RuBrF5(011) surface (Pbcm), from the bulk band edges; ML-HSE; ionization energy 9.31 eV
SrMg2Sb2 (I4/mmm), (001) surface, from the bulk band edges; ML-r2SCAN+rVV10; ionization energy 2.60 eV
Ra8PdSi2O14(20-1) surface (C2), from the bulk band edges; ML-HSE; ionization energy 4.44 eV
K2Sn2O3(001) surface (P42/nnm), from the bulk band edges; ML-r²SCAN; ionization energy 2.65 eV
cesium arsenate(11-20) surface (P63), from the bulk band edges; ML-HSE; ionization energy 4.84 eV
Zn2GeS4(001) surface (Pnma), from the bulk band edges; ML-HSE; ionization energy 6.82 eV
CuFeSi2N4(001) surface (Pc), from the bulk band edges; ML-r²SCAN; ionization energy 5.18 eV
Ba2Cd(PO4)2 (C2/c), (010) surface, from the bulk band edges; ML-r²SCAN; ionization energy 5.80 eV
Ba2ZnTeO6(110) surface (Fm-3m), from the bulk band edges; ML-HSE; ionization energy 7.45 eV
Bi3YS6 (R-3), (21-34) surface, from the bulk band edges; ML-HSE; ionization energy 5.90 eV
BeGeN2(010) surface (Pna21), from the bulk band edges; ML-r²SCAN; ionization energy 6.46 eV
Sr2CaNi6P6O24(11-20) surface (R3m), from the bulk band edges; ML-r2SCAN+U; ionization energy 6.91 eV
aluminum phosphide(100) surface (F-43m), from the bulk band edges; ML-r²SCAN; ionization energy 5.76 eV
Sr2CdO2Br2(20-3) surface (C2/m), from the bulk band edges; ML-r2SCAN+rVV10; ionization energy 5.77 eV
Na4V2O7(0001) surface (P-3m1), from the bulk band edges; ML-r²SCAN; ionization energy 5.62 eV
NiO2 (Pa-3), (201) surface, from the bulk band edges; ML-HSE; ionization energy 7.81 eV